Estimated by a model fitted to DFT

1. α-quartz SiO2, single Mg atom replacing Si immediately neighbouring interstitial N: surrogate HSE06 (remark: shallow levels aren't counted) ε(0/-1) measured down from the conduction band edge 4.77 eV
2. zinc-blende ZnSe, Ge atom occupying a Zn site beside Fe on the Zn site: estimated HSE06 (remark: shallow levels aren't counted) thermodynamic charge transition level (+2/0) from the valence band 1.42 eV
3. diamond cubic Si, Te on Si's site next to interstitial Cu: estimated HSE06 (remark: shallow levels aren't counted) +1/0 level relative to the VBM 1.01 eV
4. LiTaO3 [R3c], -2 state of the interstitial S atom, rhombohedral: surrogate r2SCAN migration barrier 1.26 eV
5. anatase TiO2 [I41/amd], complex of an Al atom occupying a Ti site and a Fe_i interstitial: ML-estimated HSE06 complex binding energy, Al_Ti(-1) + Fe_i(+1) → Al_Ti–Fe_i(0) 0.3 eV
6. monoclinic HfO2, complex of substitutional Fe on the Hf site and a single Ti atom replacing Hf at nearest-neighbour separation: ML-predicted HSE06 association energy for Fe_Hf(0) + Ti_Hf(0) → Fe_Hf–Ti_Hf(0) 0.11 eV
7. beta-Si3N4 [P63/m], complex of substitutional Ti on the Si site and a single La atom replacing Si at nearest-neighbour separation: surrogate HSE06 binding energy of the 0 complex 0.37 eV
8. crystalline InGaZnO4, with Ga and Zn ordered in rows, Mg on In's site next to N on O's site: ML-predicted HSE06 binding energy (positive if they attract) (Fermi level at the valence band's top) 1.79 eV
9. HfZrO4 [Pc], strontium atom occupying a zirconium site paired with titanium replacing a hafnium atom, an ordered alloy: ML-HSE06 (remark: shallow levels aren't counted) 0/-2 level, VBM-referenced 1.37 eV
10. h-BN [P63/mmc], nearest-neighbor pair of Mo replacing a B atom and substitutional As on the B sublattice: ML-predicted HSE06 pair binding energy (As_B(+2) + Mo_B(+1) → As_B–Mo_B(+3)) -1.34 eV
11. In0.5Ga0.5As, with In and Ga in alternate (001) planes (the real alloy is mostly random), nearest-neighbour configuration of Sn on the In sublattice and Fe at a site normally held by In: surrogate HSE06 (remark: shallow levels aren't counted) +1/0 thermodynamic level (from VBM) 0.13 eV
12. zinc-blende GaAs, interstitial Cu with the I_As substitutional defect as its nearest neighbour: ML-estimated HSE06 (remark: shallow levels aren't counted) +3/+1 level, VBM-referenced 0.66 eV
13. 2H-WSe2, nearest-neighbor pair of an extra, interstitial manganese atom and tantalum at a tungsten site: ML-predicted HSE06 binding energy of the pair in charge state +2 1.34 eV
14. 4H-SiC [P63mc], substitutional Sb on the C sublattice next to interstitial Si: ML-HSE06 binding energy (positive if they attract) (Sb_C(+1) + Si_i(+2) → Sb_C–Si_i(+3)) -0.82 eV
15. wurtzite ZnO, B on the Zn site next to the O vacancy: ML-estimated HSE06 complex binding energy, B_Zn(+1) + v_O(0) → B_Zn–v_O(+1) -0.21 eV
16. bixbyite Y2O3, As at a site normally held by O immediately neighbouring Si at a site normally held by Y: estimated HSE06 stabilization energy of the pair in As_O(-1) + Si_Y(-1) → As_O–Si_Y(-2) 1.28 eV
17. tetragonal SrTiO3, Sr_i interstitial beside a Fe atom occupying a Ti site: estimated HSE06 (remark: shallow levels aren't counted) +4/+3 charge-state transition energy above the VBM 0.31 eV
18. sinoite (Si2N2O), Nb substituting for Si with a single Si vacancy as its nearest neighbour: surrogate HSE06 binding energy of the -5 complex -0.92 eV
19. quartz-type GeO2, H interstitial in the -1 charge state: surrogate r2SCAN migration energy 0.77 eV
20. HfSiO4 [I41/amd], Ge replacing a Si atom next to an extra, interstitial Be atom: estimated HSE06 (remark: shallow levels aren't counted) transition level for 0/-2 relative to the VBM 6.13 eV
21. monoclinic ZrO2 [P21/c], Fe_Zr-K_i complex: surrogate HSE06 binding energy (positive if they attract) (Fe_Zr(+1) + K_i(+1) → Fe_Zr–K_i(+2)) 0.14 eV
22. Ru, substitutional F on the Ru sublattice diffusing with a Ru vacancy, hcp: ML-predicted r2SCAN migration enthalpy 1.49 eV
23. zircon, ZrSiO4, complex of As on the O site and a Mn atom occupying a Si site: surrogate HSE06 binding energy (positive if they attract) (As_O(+5) + Mn_Si(+1) → As_O–Mn_Si(+6)) 0.4 eV
24. wurtzite GaN, complex of Ti at a Ga site and an extra, interstitial O atom: ML-HSE06 reaction energy gain for Ti_Ga(+1) + O_i(-2) → Ti_Ga–O_i(-1) 1.68 eV
25. SiGe, ordered as zinc blende (the real alloy is random), Sb on Si's site next to interstitial Ge: ML-estimated HSE06 (remark: shallow levels aren't counted) +3/+1 level, VBM-referenced 0.14 eV
26. 2H-MoS2 [P63/mmc], Ge on Mo's site next to a vacancy of S: ML-estimated HSE06 (remark: shallow levels aren't counted) transition level above valence band (-1/-2) 0.88 eV
27. Ga2O3, Ta_int [+4], β-phase: ML-estimated r2SCAN diffusion barrier 1.36 eV
28. wurtzite AlN, B on the Al sublattice and the Si_N substitutional defect on neighbouring sites: ML-predicted HSE06 (remark: shallow levels aren't counted) thermodynamic +3/+2 level above the valence band 1.47 eV
29. zinc-blende InP, Ga substituting for P with the Mg_In substitutional defect as its nearest neighbour: surrogate HSE06 binding energy (positive if they attract) (Ga_P(+2) + Mg_In(-1) → Ga_P–Mg_In(+1)) 1.07 eV
30. wurtzite BeO, Te_O substitution next to a H_i interstitial: ML-HSE06 (remark: shallow levels aren't counted) +3/+1 thermodynamic level (from VBM) 1 eV
31. Sc2O3, interstitial Ag [+2], bixbyite: estimated r2SCAN migration enthalpy 1.68 eV
32. zinc-blende ZnS, single Fe interstitial and one Na atom in an interstitial position on neighbouring sites: surrogate HSE06 (remark: shallow levels aren't counted) thermodynamic charge transition level (+3/+2) from the valence band 0.42 eV